compound; theory; remark; estimated Tauc gap [eV]
a-B₂₄.₉Mg₁₄.₄Ti₃O₅₇.₇; ML-r²SCAN with HSE06's shift; "a learned potential made the glass; this method failed a lab check"; 4.48